Q: What does ML-HSE06 give for the (101) face of MgHgZn2Se4 in I-42m, #121 (from the bulk band edges)?
A: The valence band maximum below the vacuum level is 6.41 eV.

Task: estimate the ML-r2SCAN+rVV10 result for the (001) surface of Ba2SrS3 in Pnma (from the bulk band edges).
Answer: valence band maximum below the vacuum level 4.55 eV

Q: What does ML-HSE06 give for the (11-20) face of CdBeTe2 in R3m, #160 (from the bulk band edges)?
A: The valence band maximum below the vacuum level is 5.40 eV.

Task: estimate the ML-r²SCAN result for the (11-20) face of Mg3Cd3Pt2Se3S5 in R3m, #160 (from the bulk band edges).
Answer: valence band maximum below the vacuum level 4.97 eV

Q: What does ML-r²SCAN give for the (11-1) face of thortveitite-type cobalt pyrophosphate (from the bulk band edges)?
A: The valence band maximum below the vacuum level is 7.69 eV.

Q: What does ML-HSE06 give for the (01-15) surface of Tl4La3CeS8 in R-3m (from the bulk band edges)?
A: The valence band maximum below the vacuum level is 4.70 eV.

Task: estimate the ML-r2SCAN+rVV10 result for the (010) face of AgZnInSe3 in Cm, #8 (from the bulk band edges).
Answer: valence band maximum below the vacuum level 5.33 eV

Q: What does ML-r2SCAN+rVV10 give for the (001) face of RbCrSnSe4 in Pm, #6 (from the bulk band edges)?
A: The valence band maximum below the vacuum level is 2.43 eV.

Task: estimate the ML-r2SCAN+rVV10 result for the (010) surface of MgCd2S2Se in Cmc21 (from the bulk band edges).
Answer: valence band maximum below the vacuum level 6.54 eV

Task: estimate the ML-HSE06 result for the (0001) face of HgSc2S4 in P-3, #147 (from the bulk band edges).
Answer: valence band maximum below the vacuum level 6.33 eV

Task: estimate the ML-HSE06 result for the (010) face of CuMgAlSe3 in Cm, #8 (from the bulk band edges).
Answer: valence band maximum below the vacuum level 5.61 eV

Task: estimate the ML-r²SCAN result for the (100) face of Mg3Zr2O7 in Cmcm, #63 (from the bulk band edges).
Answer: valence band maximum below the vacuum level 6.03 eV

Q: What does ML-HSE06 give for the (100) face of neodymium vanadate in C2/c, #15 (from the bulk band edges) (remark: 4f levels left out)?
A: The valence band maximum below the vacuum level is 8.33 eV.

Task: estimate the ML-r²SCAN result for the (210) face of LaTa3O9 in Pnma, #62 (from the bulk band edges).
Answer: valence band maximum below the vacuum level 6.77 eV

Q: What does ML-r2SCAN+U give for the (10-3) face of calcium carbonate in P2_1, #4 (from the bulk band edges)?
A: The valence band maximum below the vacuum level is 6.53 eV.

Task: estimate the ML-r²SCAN result for the (100) surface of Bi6Mo2TeO18 in Pc (from the bulk band edges).
Answer: valence band maximum below the vacuum level 7.18 eV